Task: estimate the ML-DFT-r2SCAN result for a solid solution of yttrium in copper at a temperature of 700 K.
Answer: GB segregation free energy -1.42 eV

Task: estimate the ML-DFT-r2SCAN result for a solid solution of boron in aluminum at a temperature of 450 K.
Answer: GB segregation free energy -0.86 eV

Task: estimate the ML-DFT-r2SCAN result for a solid solution of tantalum in nickel at a temperature of 550 K.
Answer: GB segregation free energy -0.51 eV

Task: estimate the ML-DFT-r2SCAN result for Ru in hcp Co at 600 K.
Answer: GB segregation free energy -0.20 eV

Task: estimate the ML-DFT-r2SCAN result for a solid solution of tellurium in aluminum at a temperature of 400 K.
Answer: GB segregation free energy -1.10 eV

Q: What does ML-DFT-r2SCAN give for a solid solution of nitrogen in copper at a temperature of 800 K?
A: The GB segregation free energy is -0.57 eV.

Task: estimate the ML-DFT-r2SCAN result for a solid solution of sulfur in iridium at a temperature of 700 K.
Answer: GB segregation free energy -1.84 eV

Task: estimate the ML-DFT-r2SCAN result for a solid solution of technetium in silver at a temperature of 400 K.
Answer: GB segregation free energy -0.04 eV